Approximate values from a learned model:

amorphous Y50Si30B20 oxide by ML-r2SCAN+rVV10 (remark: a learned potential made the glass) → formation energy -3.37 eV/atom
CrSb(10$\bar{1}$1)/AlAs(110) by ML-r2SCAN+rVV10 (remark: this method failed a lab check) → work of separation 1.46 J/m²